Properties predicted by machine learning for possibly hypothetical materials

monolayer PbI2 on ZrSiTe by ML-r2SCAN+rVV10 -> unrelaxed work of adhesion 0.19 J/m²
ZrNCl monolayer/Fe(110) interface by ML-r2SCAN+rVV10 -> unrelaxed work of adhesion 0.44 J/m²
BiOCl monolayer/Al(110) interface by ML-r2SCAN+rVV10 -> unrelaxed work of adhesion 0.34 J/m²
SnS monolayer/Cr(110) interface by ML-r2SCAN+rVV10 -> unrelaxed work of adhesion 4.24 J/m²
Bi₂Te₃ monolayer/TaC(100) interface by ML-r2SCAN+rVV10 -> unrelaxed work of adhesion 0.67 J/m²
ZrS₂ monolayer/Cu(110) interface by ML-r2SCAN+rVV10 -> unrelaxed work of adhesion 1.32 J/m²
α-In₂Se₃ monolayer (tetrahedral In down)/NiTe₂ interface by ML-r2SCAN+rVV10 -> unrelaxed work of adhesion 0.27 J/m²
HfSe₂ monolayer/TaS₂ interface by ML-r2SCAN+rVV10 -> unrelaxed work of adhesion 0.26 J/m²
monolayer MoSi2N4 on NbC(100) by ML-r2SCAN+rVV10 -> unrelaxed work of adhesion 0.46 J/m²
MoTe₂ monolayer/NbS₂ interface by ML-r2SCAN+rVV10 -> unrelaxed work of adhesion 0.37 J/m²
GaS monolayer/ZrSiTe interface by ML-r2SCAN+rVV10 -> unrelaxed work of adhesion 0.24 J/m²
phosphorene monolayer/PtTe₂ interface by ML-r2SCAN+rVV10 -> unrelaxed work of adhesion 0.33 J/m²
monolayer HfSe2 on TiSe2 by ML-r2SCAN+rVV10 -> unrelaxed work of adhesion 0.25 J/m²
PdSe₂ monolayer/TaN(100) interface by ML-r2SCAN+rVV10 -> unrelaxed work of adhesion 3.73 J/m²
WSSe monolayer (Se side down)/Pd(100) interface by ML-r2SCAN+rVV10 -> unrelaxed work of adhesion 1.32 J/m²
phosphorene monolayer/NiAl(110) interface by ML-r2SCAN+rVV10 -> unrelaxed work of adhesion 1.47 J/m²
h-BN monolayer/NbC(100) interface by ML-r2SCAN+rVV10 -> unrelaxed work of adhesion 0.41 J/m²
ZrNCl monolayer/PdBi₂ interface by ML-r2SCAN+rVV10 -> unrelaxed work of adhesion 0.29 J/m²
monolayer α-In2Se3 (tetrahedral In down) on Re(10-10) by ML-r2SCAN+rVV10 -> unrelaxed work of adhesion 4.63 J/m²
monolayer PbI2 on Ti2CCl2 by ML-r2SCAN+rVV10 -> unrelaxed work of adhesion 0.19 J/m²
ZrNCl monolayer/ZrC(100) interface by ML-r2SCAN+rVV10 -> unrelaxed work of adhesion 0.52 J/m²
α-In₂Se₃ monolayer (octahedral In down)/Cu(110) interface by ML-r2SCAN+rVV10 -> unrelaxed work of adhesion 1.42 J/m²
monolayer SnO on Cu(100) by ML-r2SCAN+rVV10 -> unrelaxed work of adhesion 1.24 J/m²
monolayer WS2 on Ti2CCl2 by ML-r2SCAN+rVV10 -> unrelaxed work of adhesion 0.30 J/m²
ZrS₂ monolayer/NiSi₂(111) interface by ML-r2SCAN+rVV10 -> unrelaxed work of adhesion 0.72 J/m²
ZrNCl monolayer/In(001) interface by ML-r2SCAN+rVV10 -> unrelaxed work of adhesion 0.29 J/m²
PdSe₂ monolayer/Sb(011̄2) interface by ML-r2SCAN+rVV10 -> unrelaxed work of adhesion 0.36 J/m²
SnSe₂ monolayer/RuAl(110) interface by ML-r2SCAN+rVV10 -> unrelaxed work of adhesion 4.93 J/m²
SnSe monolayer/HfTe₂ interface by ML-r2SCAN+rVV10 -> unrelaxed work of adhesion 0.33 J/m²
WSe₂ monolayer/Ag(111) interface by ML-r2SCAN+rVV10 -> unrelaxed work of adhesion 0.64 J/m²
monolayer ZrS3 on ZrTe2 by ML-r2SCAN+rVV10 -> unrelaxed work of adhesion 0.27 J/m²
HfS₂ monolayer/Pb(111) interface by ML-r2SCAN+rVV10 -> unrelaxed work of adhesion 0.48 J/m²